| compound | symmetry | case | theory | remark | result |
|---|---|---|---|---|---|
| CeSe₂I₂ | #1 | 300 K | ML-r2SCAN+rVV10 | - | lattice contribution to thermal conductivity in the isotopically pure limit 0.73 W/(m K) |
| Ca3As2F | C2/c | As on Ca's site | ML-DD-RSH-CAM | further charges may be stable | (+/0) donor level above the valence band 0.92 eV |
| Sc4Ir3Tl2 | I4/mmm | neutral Tl vacancy, Tl-rich | ML-DFT-r2SCAN | - | ΔE_f 0.77 eV |
| In₃AsP₂ (010) surface | #44 | - | ML-DFT-r2SCAN | - | surface energy per unit area 0.66 J m-2 |
| crystalline Ni₃Nb on an a-ZrO₂ substrate, interfacial oxygen 7 nm⁻² | - | - | ML-DFT-r2SCAN | a learned potential made the glass | unrelaxed work of separation 3.36 J m-2 |
| InₓGa₁₋ₓAs (x = 0.3125)/GaAs₁₋ₓSbₓ (x = 0.375) heterojunction, coherently strained to (110)-oriented GaAs | - | - | ML-HSE06 + spin-orbit coupling | this method failed a lab check | ΔE_v (first layer relative to the second layer) -0.40 eV |
| La₂Co₂GeC | #71 | - | ML-DFT-r2SCAN | without LO-TO splitting | ω_max(Γ) 830 cm⁻¹ |
| monolayer InSe on Hf(10-10) | - | - | ML-r2SCAN+rVV10 | - | unrelaxed work of separation W_sep 5.03 J m-2 |
| Y₂C₃Se (110) surface | #12 | from the bulk band edges | ML-DFT-r2SCAN | - | valence band maximum below the vacuum level 4.78 eV |
| RhAsS | #198 | - | ML-DFT-r2SCAN | - | conduction-band effective mass 1.62 m0 |
| orthorhombic aluminum molybdate | - | cobalt dopant on a molybdenum site (Co_Mo) | ML-r2SCAN with HSE06 band edges | further charges may be stable | acceptor ionization energy (0/-) 2.45 eV |
| Re₂Pd₃ | #166 | - | ML-DFT-r2SCAN | - | bulk elastic modulus 257 GPa |